Estimates for ideal, clean interfaces

Calculations on Na4OI2(001) with an YPt3(100) overlayer with ML-predicted r2SCAN+rVV10 (remark: this method failed a lab check: work of separation) yield a W_sep of 0.78 J m-2.
With ML-predicted r2SCAN+rVV10, we obtain for Fm-3m HfB12(100) on Fm-3m LaTe(100) a W_sep of 2 J m-2.
Calculations on Fm-3m ThO2(111) on I4/mcm TlInTe2(110) with ML-predicted r2SCAN+rVV10 yield a W_sep of 0.5 J m-2.
With ML-predicted r2SCAN+rVV10, we obtain for NbP(001) with a VIr3(100) overlayer a W_sep of 5.27 J m-2.
Calculations on InAs(110) with a K3Sb(10-10) overlayer with ML-predicted r2SCAN+rVV10 yield a W_sep of 0.52 J m-2.
With ML-predicted r2SCAN+rVV10, we obtain for Ge2ON2(100) with a TiSi2(111) [Fddd] overlayer (remark: this method failed a lab check: work of separation) a W_sep of 2.4 J m-2.
Calculations on CuScS2(11-20) with a Si(111) overlayer with ML-predicted r2SCAN+rVV10 yield a W_sep of 1.51 J m-2.
Calculations on NbB2(10-11) with a SrMg(100) overlayer with ML-predicted r2SCAN+rVV10 yield a W_sep of 2.12 J m-2.
Calculations on BeF2(10-10) with a Mg4Ta2O9(0001) overlayer with ML-predicted r2SCAN+rVV10 yield a W_sep of 1.32 J m-2.
Calculations on ZrCl2(0001) with a MgMoN2(0001) overlayer with ML-predicted r2SCAN+rVV10 yield a W_sep of 0.51 J m-2.
Calculations on HoRh(110) with a PtCoO2(0001) overlayer with ML-predicted r2SCAN+rVV10 yield a W_sep of 5.22 J m-2.
Calculations on Ca2Ta2O7(100) with a SiO2(001) [P43212] overlayer with ML-predicted r2SCAN+rVV10 yield a W_sep of 2.72 J m-2.
Calculations on Ti5Se4(100) with a ScGe(010) overlayer with ML-predicted r2SCAN+rVV10 yield a W_sep of 0.81 J m-2.
With ML-predicted r2SCAN+rVV10, we obtain for Pm-3m YPd3(111) on Pbcm CaNb2O4(010) (remark: this method failed a lab check: work of separation) a W_sep of 1.46 J m-2.
With ML-predicted r2SCAN+rVV10, we obtain for a Mo(110)/NiSi(210) stack (remark: this method has passed no lab check, and failed one on pairs that react) a W_sep of 4.01 J m-2.
With ML-predicted r2SCAN+rVV10, we obtain for P-3m1 SiTe2(0001) on Fm-3m SrCl2(111) (remark: this method failed a lab check: work of separation) a W_sep of 0.16 J m-2.
With ML-predicted r2SCAN+rVV10, we obtain for Nb4O5(100) with a Pt(111) overlayer a W_sep of 4.63 J m-2.
Calculations on NaInS2(10-14) with a ZrMo2(110) overlayer with ML-predicted r2SCAN+rVV10 (remark: this method failed a lab check: work of separation) yield a W_sep of 2.17 J m-2.
Calculations on Ti5Te4(100) with a HfMo2(110) overlayer with ML-predicted r2SCAN+rVV10 yield a W_sep of 2.15 J m-2.
Calculations on Na2Se(111) with a CaZn2As2(10-11) overlayer with ML-predicted r2SCAN+rVV10 yield a W_sep of 0.45 J m-2.
With ML-predicted r2SCAN+rVV10, we obtain for I4/mmm ZrAl3(001) on Pnma Sb2Se3(101) (remark: this method failed a lab check: work of separation) a W_sep of 1.28 J m-2.
Calculations on ZnGa2Te4(100) with a UO3(100) overlayer with ML-predicted r2SCAN+rVV10 yield a W_sep of 0.45 J m-2.
Calculations on Ni3P(110) with a V2B3(010) overlayer with ML-predicted r2SCAN+rVV10 yield a W_sep of 4.97 J m-2.
With ML-predicted r2SCAN+rVV10, we obtain for hexagonal GaN(0001)B with a CuTe(001) overlayer (remark: this method failed a lab check: work of separation) a W_sep of 0.6 J m-2.